Machine-learned estimates follow: all values approximate what the named method would give, and none is a calculation or measurement. Some random noise has been added.

For the binding energy (drop in energy from two distant neutral defects to one neutral pair) of one N atom in an interstitial position immediately neighbouring the Ta_i defect in Si, ML-estimated HSE06 yields about 1.5 eV.
This section concerns the 1NN complex of Sb occupying one Be site with a single Mo atom replacing Be in wurtzite BeO, whose association energy (energy released on pairing, with all species neutral) in ML-estimated HSE06 is about 1.1 eV.
ML-estimated r2SCAN | a film of Zn(0001) on Ga2O3(100) (β-gallia structure) with 1.2e15 atoms/cm² of N at the interface (remark: not checked against measurements) | interfacial work of separation (both surfaces relaxed, impurity retained by the one that binds it more strongly) | about 0.1 J/m²
ML-estimated HSE06 puts the pair binding energy for silicon with the F interstitial sitting right next to one Pt atom in place of a host Si atom (remark: all defects neutral) at about 0.91 eV.
As for the Cu(111)/B-ended aluminium diboride-type MgB2(10-14) interface with an amount of C equivalent to 0.39 ML (remark: not checked against measurements), the interfacial work of separation (both surfaces relaxed, impurity retained by the one that binds it more strongly) with ML-estimated r2SCAN comes out at 1.3 J/m².
ML-estimated r2SCAN interfacial segregation energy (energy at the preferred interface site, taking the semiconductor interior as zero) for an interstitial Cu atom placed at the W-on-Si(110) interface (remark: an idealized interface): -1.2 eV.
